Estimates from a network trained on simulations

| Formula | Space group | Method | Result |
|---|---|---|---|
| Y16Si21Ni7As3Pt | P6/mmm | ML-r2SCAN+rVV10 | shear modulus 74 GPa |
| La3Rh2 | I4/mcm | ML-r²SCAN | estimated band gap 0.00 eV |